Compound & Space group & Case & Theory & Result \\
\hline
Ca4GeN4 & P21/c & interstitial Ag & ML-r2SCAN, against HSE06's band edges & ionisation energy of the defect's deepest level with respect to the closer band edge 0.5 eV \\
KBH$_{12}$C$_{11}$OF$_{4}$ & Pca2$_{1}$ & - & ML-r2SCAN+rVV10 & c-axis hole mass m$_{h}$,c 9 m₀ \\